# Learned estimates of DFT results (not first-principles results)

According to ML-r2SCAN, amorphous SiO2/HfO2 with a mixed-oxide dipole layer (50% Cs, 50% Tl) (remark: a learned potential made the glass; this method failed a lab check; the HfO2 is largely crystalline) has a threshold shift of -1.722 V.